{"compound": "PtCu6F", "space_group": "Immm, no. 71", "method": "ML-r2SCAN", "direction-averaged coefficient of linear thermal expansion (CLTE) at room temperature [ppm/°C]": 15.2}
{"compound": "TaMoCN", "space_group": "Imm2", "method": "ML-r2SCAN, quasi-harmonic to first order", "mean linear thermal expansion coefficient at room temperature from r2SCAN [ppm/°C]": 4.0}
{"compound": "CaSiP2", "space_group": "I-42d, no. 122", "method": "ML-r2SCAN", "direction-averaged coefficient of linear thermal expansion (CLTE) at room temperature [ppm/°C]": 9.7}
{"compound": "SnPd3P2", "space_group": "C2/m", "method": "ML-r2SCAN, quasi-harmonic to first order", "mean linear thermal expansion coefficient at room temperature from r2SCAN [ppm/°C]": 12.3}
{"compound": "Dy3Pd4AuSe10", "space_group": "F-43m", "method": "ML-r2SCAN", "direction-averaged coefficient of linear thermal expansion (CLTE) at room temperature [ppm/°C]": 8.9}
{"compound": "Au2V3", "space_group": "I4/mmm, no. 139", "method": "ML-r2SCAN", "direction-averaged coefficient of linear thermal expansion (CLTE) at room temperature [ppm/°C]": 12.0}
{"compound": "SrRu2O6", "space_group": "P-31m", "method": "ML-r2SCAN", "direction-averaged coefficient of linear thermal expansion (CLTE) at room temperature [ppm/°C]": 5.2}
{"compound": "SnSc4GeS2", "space_group": "I-42m, no. 121", "method": "ML-r2SCAN", "direction-averaged coefficient of linear thermal expansion (CLTE) at room temperature [ppm/°C]": 11.7}
{"compound": "ZrCrMn", "space_group": "Imma", "method": "ML-r2SCAN, quasi-harmonic to first order", "mean linear thermal expansion coefficient at room temperature from r2SCAN [ppm/°C]": 11.1}
{"compound": "InGa3Sb4", "space_group": "P-43m", "method": "ML-r2SCAN", "direction-averaged coefficient of linear thermal expansion (CLTE) at room temperature [ppm/°C]": 6.9}
{"compound": "Al7In2Ga2Sb3P8", "space_group": "Cm", "method": "ML-r2SCAN+rVV10, quasi-harmonic to first order", "mean linear thermal expansion coefficient at room temperature from r2SCAN [ppm/°C]": 4.7}
{"compound": "Sn2SrB3O10", "space_group": "Fm-3m, no. 225", "method": "ML-r2SCAN, quasi-harmonic to first order", "mean linear thermal expansion coefficient at room temperature from r2SCAN [ppm/°C]": 5.3}